Predictions of a model fitted to DFT for real and hypothetical materials (not simulated directly):

With ML-DFT (r2SCAN), we obtain for amorphous B0.48Mg0.35Al0.17O1.32 (remark: a learned potential made the glass) a static dielectric constant of 6.6.

Calculations on amorphous Nb0.76Si0.24O2.38 with ML-DFT (r2SCAN) (remark: a learned potential made the glass) yield a static dielectric constant of 16.